These calculated values have been blurred a little, so none is exact.

Approximate HSE06 predicts the partitioning energy (bulk Ge minus bulk Si) for selenium substituted for germanium or silicon at the interface of Ge grown on Si(111) (1.95×10¹⁴ per cm²) to be about 0.21 eV.
For Zn substituting for Al, Ga or In at the In₀.₅Al₀.₅P/In₀.₅Ga₀.₅P(001) interface (1.55×10¹⁴ per cm²), the solute energy within In₀.₅Al₀.₅P referenced to that within In₀.₅Ga₀.₅P expected from approximate HSE06 is about 0.3 eV.
Within approximate HSE06, the site energy inside Si₀.₅Ge₀.₅ with respect to that inside Si for interstitial F at the Si₀.₅Ge₀.₅/Si(001) interface (1.69×10¹⁴ per cm²) (remark: the alloy is an ordered stand-in) comes to 0.16 eV.
Density functional theory with approximate HSE06 puts the solute energy within In₀.₅Ga₀.₅P referenced to that within GaAs for C in place of As or P at the interface of In0.5Ga0.5P on GaAs(001) (1.56×10¹⁴ per cm²) at about 0.44 eV.
What does approximate HSE06 give for the energy of transfer from bulk Si₀.₂₅Ge₀.₇₅ to bulk germanium of O as an interstitial at the interface of Ge on Si0.25Ge0.75(001) (1.59×10¹⁴ per cm²) (remark: the alloy is an ordered stand-in)? 1.81 eV.
Estimated solute energy within In₀.₅Al₀.₅As referenced to that within In₀.₅Ga₀.₅As for Mn substituting for Al, Ga or In at the In₀.₅Al₀.₅As/In₀.₅Ga₀.₅As(001) interface (1.44×10¹⁴ per cm²) (approximate HSE06): about 0.11 eV.
Checked the approximate HSE06 site energy inside Si₀.₅Ge₀.₅ with respect to that inside Si for substitutional N on Ge or Si sites at the Si₀.₅Ge₀.₅/Si(001) interface (1.69×10¹⁴ per cm²) (remark: another sort of site lies lower; the alloy is an ordered stand-in) and got about 0.16 eV.
The value we adopt for the approximate r2SCAN site energy inside Si₀.₇₅Ge₀.₂₅ with respect to that inside Si of substitutional Tl on Ge or Si sites at the Si₀.₇₅Ge₀.₂₅/Si(110) interface (1.19×10¹⁴ per cm²) (remark: the alloy is an ordered stand-in) is -0.1 eV.
When substitutional Sn on Ge or Si sites at the Si₀.₇₅Ge₀.₂₅/Si(110) interface (1.19×10¹⁴ per cm²) (remark: the alloy is an ordered stand-in) is treated with approximate HSE06, the site energy inside Si₀.₇₅Ge₀.₂₅ with respect to that inside Si is about 0.0 eV.
Q: What is the approximate HSE06 site energy inside Si₀.₅Ge₀.₅ with respect to that inside Si for substitutional Bi on Ge or Si sites at the Si₀.₅Ge₀.₅/Si(001) interface (1.69×10¹⁴ per cm²) (remark: the alloy is an ordered stand-in)? A: about 0.06 eV.
The approximate HSE06 solute energy within In₀.₅Al₀.₅As referenced to that within In₀.₅Ga₀.₅As for the In₀.₅Al₀.₅As/In₀.₅Ga₀.₅As(001) heterojunction with an interfacial Sb_As defect (1.44×10¹⁴ per cm²) is 0.23 eV.
With approximate r2SCAN, the site energy inside Si₀.₅Ge₀.₅ with respect to that inside Si for substitutional Te on Ge or Si sites at the Si₀.₅Ge₀.₅/Si(111) interface (1.95×10¹⁴ per cm²) (remark: the alloy is an ordered stand-in) is about -0.17 eV.
For interstitial Cu at the Si₀.₅Ge₀.₅/Si(110) interface (1.19×10¹⁴ per cm²) (remark: the alloy is an ordered stand-in), we find the approximate r2SCAN site energy inside Si₀.₅Ge₀.₅ with respect to that inside Si to be about 0.2 eV.
According to approximate HSE06, the solute energy within AlAs referenced to that within GaAs for Fe in place of Al or Ga at the interface of AlAs on GaAs(001) (1.56×10¹⁴ per cm²) equals -0.22 eV.
In the case of Bi in place of N at the interface of Al0.25Ga0.75N on GaN(0001) (2.85×10¹⁴ per cm²), the solute energy within Al₀.₂₅Ga₀.₇₅N referenced to that within GaN from approximate HSE06 is about 0.4 eV.
This section concerns interstitial Cu at the Si₀.₅Ge₀.₅/Si(001) interface (1.69×10¹⁴ per cm²) (remark: another sort of site lies lower; the alloy is an ordered stand-in), whose site energy inside Si₀.₅Ge₀.₅ with respect to that inside Si in approximate HSE06 is 0.2 eV.
In this work, the site energy inside Si₀.₇₅Ge₀.₂₅ with respect to that inside Si for substitutional Pb on Ge or Si sites at the Si₀.₇₅Ge₀.₂₅/Si(001) interface (1.69×10¹⁴ per cm²) (remark: the alloy is an ordered stand-in) at the approximate r2SCAN level is about 0.02 eV.
The approximate r2SCAN value of the site energy inside Si₀.₇₅Ge₀.₂₅ with respect to that inside Si for N in place of Ge or Si at the interface of Si0.75Ge0.25 on Si(001) (1.69×10¹⁴ per cm²) (remark: another sort of site lies lower; the alloy is an ordered stand-in; a nearly equal site gives another shift) is about -0.1 eV.
